According to ML-r²SCAN+rVV10, Al₃Ga₄Ag₈BTe₁₆ in I222, #23 has a compression modulus of 47 GPa.
According to ML-r²SCAN, the (100) facet of intermetallic V₃RuRh₄ in Amm2, #38 has a WF of 4.6 eV.
According to ML-r²SCANh, Na₄CuO₃ (sodium copper oxide) in Cc, #9 (remark: without LO-TO splitting) has an ω_max(Γ) of 597 1/cm.
At the ML-r²SCAN with HSE06 band edges level, AuCu/AlGaN₂ (0001̄) (remark: this method failed a lab check) shows an n-type Schottky barrier height of 3.1 eV.
According to ML-RPBE, the (010) facet of Cu₂MgSiS₄ in Pmn2₁, #31 has a ΔE_C (RPBE) of 4.5 eV.
According to ML-r²SCAN+rVV10 with HSE06 band edges, the Mg (0001) [P6₃/mmc]/CdP₂ (010) [Pna2₁] interface, coincidence cell 2 (remark: this method failed a lab check) has an n-type Schottky barrier height of 1.1 eV.
According to ML-r²SCAN, V4AlSn in Pmmn has a ΔEf of -0.2 eV per atom.
According to ML-r²SCAN+rVV10 with HSE06 band edges, the Ru (0001) [P6₃/mmc]/CaMg₂As₂ (0001) [P3̄m1] interface (remark: this method failed a lab check) has an n-type Schottky barrier height of 0.4 eV.
According to ML-r²SCAN, a neutral Th vacancy in ThN in Pm-3m (Th-rich) has a ΔEf of 2.1 eV.
At the ML-r²SCAN level, the interface between V₃Lu and SiO₂ (remark: a learned potential made the glass; this method failed a lab check) shows an effective metal work function of 3.3 eV.
According to ML-HSE06 with spin–orbit coupling, ZnTe/Si₀.₉₃₇₅Ge₀.₀₆₂₅, (110) orientation, at the in-plane lattice constant of GaAs (remark: this method failed a lab check) has a conduction band offset ΔEc (positive if lower in ZnTe) of -0.6 eV.
According to ML-r²SCAN+rVV10, 1L-GeSe in contact with Ru (0001) has an unrelaxed work of separation W_sep of 2.5 J m-2.
According to ML-r²SCAN, intermetallic MoIrAl₄ in C2/m, #12 has a ΔEf of -0.6 eV per atom.
At the ML-r²SCAN level, Zr₂SiNi₂Ge₃ in Fmmm, #69 shows a ΔEf of -0.6 eV per atom.
According to ML-HSE06, the (011) facet of sodium hydrogen selenate in P2₁/c, #14 (from the bulk band edges) has an ionization energy of 9.1 eV.
According to ML-r²SCAN+rVV10 with HSE06 band edges, the Ni₃P (110) [I4̄]/CuAlO₂ (101̄0) [P6₃/mmc] interface (remark: this method failed a lab check) has an n-type Schottky barrier height of 1.6 eV.
According to ML-HSE06, YAgTeSe in P1̄, #2 has a predicted VBM–CBM gap of 1.6 eV.
At the ML-r²SCAN+rVV10 level, Ga₃AsS₃ in Pc, #7 shows a conduction-band effective mass of 0.22 mₑ.
At the ML-r²SCAN level, intermetallic ScRh₂Bi in Fm3̄m, #225 shows a predicted VBM–CBM gap of 0.0 eV.
According to ML-PBEsol, the (101̄2) facet of intermetallic HfTiAl in P6₃/mmc, #194 has a surface energy of 2.1 J m-2.
At the ML-r²SCAN+rVV10 level, the (10-10) surface of Pr3NbO4I6 in P63/m (remark: 4f levels left out) shows an ionization energy of 6.5 eV.
According to ML-r²SCAN+rVV10, 1L-Bi₂Te₃ in contact with In (001) has an unrelaxed work of separation W_sep of 0.4 J m-2.
At the ML-r²SCAN level, (Al₂O₃)₀.₅₄(Ta₂O₅)₀.₃₂(La₂O₃)₀.₁₄ glass (remark: a learned potential made the glass) shows a static dielectric constant ε0 of 14.
At the ML-r²SCAN with HSE06 band edges level, a Nbᵢ center in Ca₂NbN₃ (calcium niobium nitride) in C2/c, #15 (remark: further charges may be stable) shows an ε(+1/0) − Ev of 2.0 eV.